Machine-learned estimates follow: all values approximate what the named method would give, and none is a calculation or measurement. Some random noise has been added.

At the ML-predicted r²SCAN+rVV10 level, the relaxed work of separation for Rh(001) on fluorite-structured ThO$_{2}$(111) with 5.5 Ti atoms per square nanometre trapped beneath the film (remark: this method failed a lab check: a work of adhesion's change between two substrates) is 1.9 J/m².
The relaxed work of adhesion that ML-predicted r²SCAN+rVV10 assigns to Ta(110) in contact with C-ended antiperovskite-structured Ti$_{3}$AlC(111) across an interface containing 6.7 atoms/nm² of Mg (remark: this method has passed no lab check, and failed one on pairs that react) is 2.4 J/m².
When a film of Au(111) on Ti-ended 211 MAX-structured Ti$_{2}$SC(0001) with O at 1 monolayer coverage at the interface (remark: this method has passed no lab check, and failed one on pairs that react) is treated with ML-predicted r²SCAN+rVV10, the relaxed interfacial work of separation is about 0.47 J/m².
Turning to AgMg(110) on α-MoB-structured MoB(112) with a sheet density of 1.3e15 C atoms per cm² between them (remark: not checked against measurements), the ML-predicted DFT-r2SCAN relaxed interfacial work of separation amounts to 1.55 J/m².
Using ML-predicted r²SCAN+rVV10, we find that the work of separation (relaxed, with the impurity staying on whichever surface gives the lower energy) for Zr(0001) on Hf-ended aluminium diboride-structured HfB$_{2}$(0001) with Mg at 0.14 monolayer coverage between them (remark: this method has passed no lab check, and failed one on pairs that react) is about 3.4 J/m².
Modelling the interface between Li(110) and rock salt-structured HfC(110) containing 0.55 ML of H (remark: not checked against measurements) with ML-predicted DFT-r2SCAN, one finds that the interfacial work of separation (both surfaces relaxed, impurity retained by the one that binds it more strongly) is 2.3 J/m².
Property: work of separation (relaxed separated slabs minus the joined interface, per unit area, with the impurity on its preferred side); system: the Ru(0001)/B-type pentoxide-structured Ta$_{2}$O$_{5}$(100) boundary decorated with 0.38 ML of N (remark: not checked against measurements); ML-predicted DFT-r2SCAN value: 0.7 J/m².
For an interface holding 1.2e15 atoms/cm² of B between TiN(001) and MnP-structured NiGe(111) (remark: not checked against measurements), the work of separation (relaxed, with the impurity staying on whichever surface gives the lower energy) expected from ML-predicted DFT-r2SCAN is about 1.1 J/m².
Within ML-predicted r²SCAN+rVV10, the relaxed film-substrate work of separation for the interface between TiN(001) and MnP-structured PtSi(111) containing S at 3.8 atoms per nm² (remark: this method has passed no lab check, and failed one on pairs that react) comes to 0.86 J/m².
The ML-predicted DFT-r2SCAN work of separation (relaxed separated slabs minus the joined interface, per unit area, with the impurity on its preferred side) for the Rh(111)/monazite-structured LaPO$_{4}$(010) interface with 1.3e15 Mn atoms per square centimetre (remark: not checked against measurements) is 0.74 J/m².
For the interface between Mo(110) and HfO$_{2}$(101) (tetragonal zirconia type) containing O at an areal density of 7.4 nm^-2 (remark: this method failed a lab check: a work of adhesion's change between two substrates), we find the ML-predicted r²SCAN+rVV10 film-substrate work of separation (including relaxation, with the impurity remaining on the surface where it is more stable) to be 1.61 J/m².
Density functional theory with ML-predicted r²SCAN+rVV10 puts the relaxed work of adhesion for the Ni(111)-on-rock salt-structured VN(110) interface carrying Cl at a dose of 1.0e15 cm^-2 (remark: this method has passed no lab check, and failed one on pairs that react) at 0.86 J/m².
With ML-predicted r²SCAN+rVV10, the relaxed adhesion energy (work per area to split the interface, minimized over which surface keeps the impurity) for a film of W(110) on rock salt-structured ZrC(110) with 3.2e14 atoms/cm² of F at the interface (remark: this method has passed no lab check, and failed one on pairs that react) is 2.8 J/m².
For reference, the ML-predicted DFT-r2SCAN relaxed adhesion energy (work per area to split the interface, minimized over which surface keeps the impurity) for Rh(111) on K2NiF4-structured Sr$_{2}$TiO$_{4}$(001) with 10.7 B atoms per square nanometre between them (remark: not checked against measurements) is about 2.45 J/m².
For the TiN(001)/ZrO$_{2}$(100) (polar orthorhombic hafnia type) junction incorporating a sheet density of 2.3e14 F atoms per cm² (remark: this method failed a lab check: a work of adhesion's change between two substrates), we find the ML-predicted r²SCAN+rVV10 work of adhesion (energy per area to part the interface into relaxed surfaces, leaving the impurity where the energy is lower) to be 2.0 J/m².
For reference, the ML-predicted DFT-r2SCAN work of separation for TiO$_{2}$(101) (rutile type) covered first with Ti at a dose of 7.0e14 cm^-2 and then with Pd(111) (remark: not checked against measurements) is 2.5 J/m².
At the ML-predicted DFT-r2SCAN level, the work of separation for NiAl(110) on TiO2-ended cubic perovskite-structured SrTiO$_{3}$(001) with C at 8.8 atoms per nm² where the two meet (remark: not checked against measurements) is about 0.5 J/m².
ML-predicted r²SCAN+rVV10 puts the work of separation (relaxed separated slabs minus the joined interface, per unit area, with the impurity on its preferred side) for an overlayer of TiN(001) on Zr-ended aluminium diboride-structured ZrB$_{2}$(0001) with 1.2e15 F atoms per square centimetre at the buried interface (remark: this method has passed no lab check, and failed one on pairs that react) at 0.5 J/m².
